# Learned estimates of DFT results

YZn (100) deposited on ZnSe (111)A
functional: ML-r2SCAN+rVV10 with HSE06 band edges
remark: this method failed a lab check
n-type barrier height: 0.57 eV